{"compound": "glassy In₃₆Sn₁₄Si₅₀", "method": "ML-r²SCAN with HSE06's shift", "remark": "a learned potential made the glass; this method failed a lab check", "predicted optical band gap (Tauc) [eV]": 0.68}